BaCaGaSbO6 in R3 was studied in ML-r2SCAN+rVV10, where its bulk modulus equals 159 GPa. Within an ML model of a dielectric-dependent hybrid + spin-orbit coupling, a SrZr0.25Sn0.75O3/Sr0.5Ca0.5Sn0.25Ti0.75O3 heterostructure, strained to Sr0.5Ca0.5ZrO3 (001) (remark: this method failed a lab check) is found to have a VBM of SrZr0.25Sn0.75O3 relative to Sr0.5Ca0.5Sn0.25Ti0.75O3 of -0.65 eV. a-(HfO2)0.508(Ta2O5)0.13(ZrO2)0.249(TiO2)0.113 was studied in ML-r2SCAN with HSE06's shift (remark: a learned potential made the glass; this method failed a lab check), where its predicted Tauc optical gap equals 4.55 eV. Within ML-r2SCAN+U, Cs2MnF4(101) surface in I4/mmm (from the bulk band edges) is found to have an E_vac − E_VBM of 4.05 eV.